# Machine-learning estimates for real and hypothetical materials (not simulated directly)

K3Sr2PuO6 in C2/m, monoclinic by ML-r²SCAN+rVV10 shifted to the HSE06 gap → zero-frequency electronic birefringence Δn(0) 0.059
C18H20CuP4S8 in P-1 by ML-r²SCAN+rVV10 shifted to the HSE06 gap → zero-frequency electronic birefringence Δn(0) 0.34
K3Nb2S11 in C2/c by ML-r²SCAN+rVV10 shifted to the HSE06 gap → zero-frequency electronic birefringence Δn(0) 0.208
Rb2CsGa3F12 in R-3m, rhombohedral by ML-r²SCAN shifted to the HSE06 gap → zero-frequency electronic birefringence Δn(0) 0.0092
Li6GaF12 in R-3 by ML-r²SCAN shifted to the HSE06 gap → zero-frequency electronic birefringence Δn(0) 0.179
LiTaSiO5 in P63/mmc by ML-r²SCAN shifted to the HSE06 gap → zero-frequency electronic birefringence Δn(0) 0.041
Hg3HfTe2Cl6 in P2_1/c, monoclinic by ML-r²SCAN+rVV10 shifted to the HSE06 gap → zero-frequency electronic birefringence Δn(0) 0.155
RbCdRhCl6 in P312, trigonal by ML-r²SCAN+rVV10 shifted to the HSE06 gap → zero-frequency electronic birefringence Δn(0) 0.033
Ca24Mg7SnO32 in Fmmm by ML-r²SCAN shifted to the HSE06 gap → zero-frequency electronic birefringence Δn(0) 0.0074
Cs2SiSeS2 in P-1 by ML-r²SCAN+rVV10 shifted to the HSE06 gap → zero-frequency electronic birefringence Δn(0) 0.126
Al2MoO4(SeO3)2 in P21/c by ML-r²SCAN+rVV10 shifted to the HSE06 gap → zero-frequency electronic birefringence Δn(0) 0.108
C10H13Br2N in Fdd2 by ML-r²SCAN+rVV10 shifted to the HSE06 gap → zero-frequency electronic birefringence Δn(0) 0.168
Rb2PbCl4 in Pbam, orthorhombic by ML-r²SCAN+rVV10 shifted to the HSE06 gap → zero-frequency electronic birefringence Δn(0) 0.032
Sn(PF6)F in P1 by ML-r²SCAN+rVV10 shifted to the HSE06 gap → zero-frequency electronic birefringence Δn(0) 0.0272
lithium tetrabromoaluminate in P2_1/c, monoclinic by ML-r²SCAN shifted to the HSE06 gap → zero-frequency electronic birefringence Δn(0) 0.0155
bismuth indate in C2/c, monoclinic by ML-r²SCAN shifted to the HSE06 gap → zero-frequency electronic birefringence Δn(0) 0.057